# Learned estimates of DFT results for possibly hypothetical materials

ML-r2SCAN+rVV10 run on nickel magnesium chromium telluride NiMgCrTe3 (C2/m, monoclinic) finished: unsigned degree of spin polarisation at EF = 24 %
ML-r2SCAN+rVV10 and r2SCAN run on Cs3As2I9 (P-3m1, trigonal) finished: position of the strongest infrared absorption band = 107 cm^-1
ML-r2SCAN meta-GGA run on potassium gallium molybdenum oxide KGaMo2O8 (P-3m1, trigonal) finished: energy separation between the two highest valence bands = 0.02 eV
ML-r2SCAN+rVV10 run on Ti2Se2S (R-3m) finished: volume = 19 Å³ per atom
ML-r2SCAN+U+rVV10 and HSE06 run on MgBr2 (P-3m1) finished: highest longitudinal-optic (LO) polar mode frequency = 324 cm^-1
ML-r2SCAN meta-GGA run on Cr-Cu-Hf compound CrCu2Hf5 (I4/mmm, tetragonal) finished: mean interband ε″ (800–2500 nm) = 40
ML-r2SCAN meta-GGA run on barium strontium palladium oxide Ba3SrPdO6 (R-3c, rhombohedral) finished: sum of IR intensities = 6772 km/mol
ML-r2SCAN+U run on Ni3B7O13Cl (F-43c, cubic) finished: predicted smallest direct gap = 3.6 eV
ML-r2SCAN+U shifted to the HSE06 gap run on potassium cobalt trifluoride (P-1, triclinic) finished: direct absorption onset at α = 10 μm⁻¹ = 7.0 eV
ML-r2SCAN+rVV10 run on rubidium calcium chloride RbCa2Cl5 (I4/mcm, tetragonal) finished: energy separation between the two highest valence bands = 0.00 eV
ML-r2SCAN meta-GGA run on CuP3O9 (C2221, orthorhombic) finished: ρ = 3.2 g/cm3
ML-r2SCAN meta-GGA run on lanthanum copper nickel carbide LaCu2NiC (P4/mmm, tetragonal) finished: reflectivity for light of wavelength 450 nm = 45 %